Properties predicted by machine learning (not calculations).

CuAu(101) on B-ended Mo2B(001) (CuAl2 structure)
functional: ML-r²SCAN+rVV10
remark: this method failed a lab check
ideal work of separation (W_sep): 3.00 J/m2

RuAl(110)/SrMoO3(110) interface
functional: ML-r²SCAN+rVV10
remark: this method failed a lab check
ideal work of separation (W_sep): 2.21 J/m2

Hf(0001)/W5Si3(101) interface
functional: ML-r²SCAN+rVV10
remark: this method failed a lab check
ideal work of separation (W_sep): 4.56 J/m2

Tl(0001)/LiTaO3(11−20) interface
functional: ML-r²SCAN+rVV10
remark: this method failed a lab check
ideal work of separation (W_sep): 0.44 J/m2

Ni(111)/KCl(001) interface
functional: ML-r²SCAN+rVV10
remark: this method failed a lab check
ideal work of separation (W_sep): 0.45 J/m2

Rh(111)/Ca-terminated CaTiO3(010) interface
functional: ML-r²SCAN+rVV10
remark: this method failed a lab check
ideal work of separation (W_sep): 1.20 J/m2

Ga(010)/Nb2O5(111) interface
functional: ML-r²SCAN+rVV10
remark: this method failed a lab check
ideal work of separation (W_sep): 0.76 J/m2

CuPd(110)/PbF2(111) interface
functional: ML-r²SCAN+rVV10
remark: this method failed a lab check
ideal work of separation (W_sep): 0.82 J/m2

Os(0001)/YSi(111) interface
functional: ML-r²SCAN+rVV10
remark: this method failed a lab check
ideal work of separation (W_sep): 3.55 J/m2

Sn(100) on Ti2N(110) (anti-rutile structure)
functional: ML-r²SCAN+rVV10
remark: this method failed a lab check
ideal work of separation (W_sep): 2.71 J/m2

CuPd(110)/TiSi(110) interface
functional: ML-r²SCAN+rVV10
remark: this method failed a lab check
ideal work of separation (W_sep): 3.46 J/m2

Ni(001)/TiSi(210) interface
functional: ML-r²SCAN+rVV10
remark: this method failed a lab check
ideal work of separation (W_sep): 4.26 J/m2

In(101)/Al-terminated Ti2AlC(0001) interface
functional: ML-r²SCAN+rVV10
remark: this method failed a lab check
ideal work of separation (W_sep): 1.49 J/m2

Tl(0001)/Ti-terminated Ti2SnC(0001) interface
functional: ML-r²SCAN+rVV10
remark: this method failed a lab check
ideal work of separation (W_sep): 2.46 J/m2

Li(110)/BaO(001) interface
functional: ML-r²SCAN+rVV10
remark: this method failed a lab check
ideal work of separation (W_sep): 0.70 J/m2

In(101) on Ca-ended CaSnO3(010) (orthorhombic perovskite structure)
functional: ML-r²SCAN+rVV10
remark: this method failed a lab check
ideal work of separation (W_sep): 0.71 J/m2

TiN(001)/Mg-terminated KMgF3(001) interface
functional: ML-r²SCAN+rVV10
remark: this method failed a lab check
ideal work of separation (W_sep): 0.72 J/m2

Rh(111)/W2C(111) interface
functional: ML-r²SCAN+rVV10
remark: this method failed a lab check
ideal work of separation (W_sep): 4.43 J/m2

Rh(001)/LaInO3(001) interface
functional: ML-r²SCAN+rVV10
remark: this method failed a lab check
ideal work of separation (W_sep): 2.17 J/m2

CoAl(110)/B-terminated NbB2(0001) interface
functional: ML-r²SCAN+rVV10
remark: this method failed a lab check
ideal work of separation (W_sep): 3.96 J/m2

Pb(111)/ZrC(110) interface
functional: ML-r²SCAN+rVV10
remark: this method failed a lab check
ideal work of separation (W_sep): 2.29 J/m2

Ir(001) on ZnAl2O4(001) (spinel structure)
functional: ML-r²SCAN+rVV10
remark: this method failed a lab check
ideal work of separation (W_sep): 1.34 J/m2

RuAl(110)/TaSi2(11−21) interface
functional: ML-r²SCAN+rVV10
remark: this method failed a lab check
ideal work of separation (W_sep): 4.20 J/m2

Cu3Au(111) on KTaO3(110) (cubic perovskite structure)
functional: ML-r²SCAN+rVV10
remark: this method failed a lab check
ideal work of separation (W_sep): 0.75 J/m2

Mo(110)/Re-terminated ReB2(0001) interface
functional: ML-r²SCAN+rVV10
remark: this method failed a lab check
ideal work of separation (W_sep): 5.74 J/m2

Zn(0001)/Co-terminated CoSi(111) interface
functional: ML-r²SCAN+rVV10
remark: this method failed a lab check
ideal work of separation (W_sep): 2.11 J/m2

Al(001)/IrO2(100) interface
functional: ML-r²SCAN+rVV10
remark: this method failed a lab check
ideal work of separation (W_sep): 4.77 J/m2

Sb(0001) on TiSi-ended Ti5Si3(10−11) (Mn5Si3 structure)
functional: ML-r²SCAN+rVV10
remark: this method failed a lab check
ideal work of separation (W_sep): 1.64 J/m2

Al3Sc(111)/Hf-terminated HfB2(0001) interface
functional: ML-r²SCAN+rVV10
remark: this method failed a lab check
ideal work of separation (W_sep): 3.65 J/m2

Rh(001)/Ta2C(0001) interface
functional: ML-r²SCAN+rVV10
remark: this method failed a lab check
ideal work of separation (W_sep): 6.47 J/m2

Cd(0001)/ZrSiO4(101) interface
functional: ML-r²SCAN+rVV10
remark: this method failed a lab check
ideal work of separation (W_sep): 0.79 J/m2

Rh(001)/TiO2-terminated BaTiO3(001) interface
functional: ML-r²SCAN+rVV10
remark: this method failed a lab check
ideal work of separation (W_sep): 2.08 J/m2